Machine-learning estimates, not calculations

When WB(001) deposited on TiAl3(001) is calculated with ML-predicted r²SCAN+rVV10, the ideal work of separation (W_sep) is 4.24 J/m2.